Approximate values from a learned model for real and hypothetical materials (not calculations):

## Mn2O3F in P4/ncc, (101) surface, from the bulk band edges
ML-r2SCAN+U results
ionisation energy: 6.63 eV

## NaSr4SiS4 in Ccce, (111) surface, from the bulk band edges
ML-DFT (r2SCAN) results
ionisation energy: 2.94 eV

## K2 Mo1 O4 (010) surface in No. 70, from the bulk band edges
ML-DFT (r2SCAN) results
ionisation energy: 7.18 eV

## Ba3 Ge4 O26 V6 (10-10) surface in No. 157, from the bulk band edges
ML-DFT (r2SCAN) results
ionisation energy: 8.51 eV

## Ba2 Be1 O3 (001) surface in No. 15, from the bulk band edges
ML-hybrid DFT (HSE06) results
ionisation energy: 4.91 eV

## Ra2 Sn1 (100) surface in No. 225, from the bulk band edges
ML-DFT (r2SCAN) results
ionisation energy: 2.23 eV

## ordered Hg0.5Zn0.5Se (11-1) surface in No. 8, from the bulk band edges
ML-hybrid DFT (HSE06) results
ionisation energy: 5.90 eV

## Ba1 Mg2 Se3 (011) surface in No. 71, from the bulk band edges
ML-hybrid DFT (HSE06) results
ionisation energy: 4.27 eV

## Bi2 Cl1 Er1 O4 (102) surface in No. 123, from the bulk band edges
ML-DFT (r2SCAN) results
remark: 4f levels left out
ionisation energy: 6.00 eV

## SiGe2MoSO10 in P-1, (010) surface, from the bulk band edges
ML-hybrid DFT (HSE06) results
ionisation energy: 7.11 eV

## SrO3 in P-421m, (001) surface, from the bulk band edges
ML-r2SCAN+rVV10 results
ionisation energy: 5.77 eV

## In1 N3 Zn1 (001) surface in No. 12, from the bulk band edges
ML-r2SCAN+rVV10 results
ionisation energy: 4.87 eV

## Ge1 O2 (100) surface in No. 15, from the bulk band edges
ML-hybrid DFT (HSE06) results
ionisation energy: 9.84 eV

## Bi2 O11 Ti4 (40-3) surface in No. 12, from the bulk band edges
ML-hybrid DFT (HSE06) results
ionisation energy: 7.24 eV

## C7H12Ag2O11S (1-10) surface in No. 2, from the bulk band edges
ML-hybrid DFT (HSE06) results
ionisation energy: 6.26 eV

## Al2 Ba2 Ca2 In4 O13 (10-1) surface in No. 11, from the bulk band edges
ML-DFT (r2SCAN) results
ionisation energy: 5.24 eV

## O1 Te2 (11-20) surface in No. 186, from the bulk band edges
ML-hybrid DFT (HSE06) results
ionisation energy: 5.24 eV

## Ba5CuO6 in C2/m, (131) surface, from the bulk band edges
ML-hybrid DFT (HSE06) results
ionisation energy: 3.81 eV

## F1 Li1 O4 P1 Y1 (110) surface in No. 12, from the bulk band edges
ML-hybrid DFT (HSE06) results
ionisation energy: 8.43 eV

## Ge1 La3 Ni1 S7 (1-10) surface in No. 1, from the bulk band edges
ML-hybrid DFT (HSE06) results
ionisation energy: 5.63 eV

## Al3 B1 Be2 S8 (101) surface in No. 1, from the bulk band edges
ML-hybrid DFT (HSE06) results
ionisation energy: 7.30 eV

## Mn1 S4 Y2 (111) surface in No. 227, from the bulk band edges
ML-DFT (r2SCAN) results
ionisation energy: 5.04 eV

## Sc2GeS4 in C2/m, (31-1) surface, from the bulk band edges
ML-r2SCAN+rVV10 results
ionisation energy: 5.05 eV

## Cs3 H18 La2 N9 (11-20) surface in No. 167, from the bulk band edges
ML-DFT (r2SCAN) results
ionisation energy: 3.64 eV